Machine-learning estimates, not calculations

| Crystal | Space group | Case | Theory | Result |
|---|---|---|---|---|
| tetragonal rutile SnO2 | - | F on O's site next to interstitial N | ML-HSE06 | complex binding energy for total charge +1 0.26 eV |
| monoclinic HfO2 | P21/c | interstitial K beside substitutional La on the Hf sublattice | ML-HSE06 | binding energy (positive if they attract) (La_Hf(-1) + K_i(-1) → La_Hf–K_i(-2)) 0.14 eV |
| alpha-SnO | P4/nmm | Be_i defect and substitutional C on the O site side by side | ML-HSE06 | charge-neutral pair binding energy 0.5 eV |
| crystalline InGaZnO4, with Ga and Zn ordered in rows | - | single Ta atom replacing In and substitutional Si on the Zn site on neighbouring sites | estimated HSE06 | equilibrium binding energy at mid-gap -0.92 eV |
| monoclinic Ga2O3 | - | nearest-neighbor pair of a Zn atom occupying a Ga site and a Se atom occupying an O site | ML-estimated HSE06 | binding energy (Fermi level at mid-gap) 0.23 eV |
| zinc-blende InP | - | V_P defect with Ga occupying one P site as its nearest neighbour | ML-predicted HSE06 | binding energy for Ga_P(+1) + v_P(+2) → Ga_P–v_P(+3) 0.46 eV |
| HfSiO4 | I41/amd | Cd on Si's site next to interstitial Ni | ML-predicted HSE06 | binding energy with the Fermi level at the conduction band's bottom -0.68 eV |
| zinc-blende GaP | - | F_P substitution next to interstitial chromium | estimated HSE06 | equilibrium binding energy at the valence band's top -0.53 eV |
| α-GaN | - | one Li atom in an interstitial position adjacent to Ti on the Ga sublattice | surrogate HSE06 | complex binding energy for total charge +1 0.16 eV |
| α-Al2O3 | R-3c | complex of an Y_Al substitution and an extra, interstitial Be atom | surrogate HSE06 | binding energy of the +2 complex 0.23 eV |
| wurtzite AlN | - | Ge atom occupying an Al site next to a Mn_Al substitution | estimated HSE06 | binding energy (positive if they attract) (Fermi level at the conduction band's bottom) -0.16 eV |
| wurtzite ZnO | P63mc | In at a Zn site next to Mg at a Zn site | ML-predicted HSE06 | binding energy with the Fermi level at the conduction band's bottom -0.01 eV |